Sr6P3N (#148)
functional: ML-r2SCAN+rVV10
elastic stiffness C33: 52 GPa

La5Ge2Sb (#140)
functional: ML-r2SCAN
ΔE_f with SOC: -0.9 eV per atom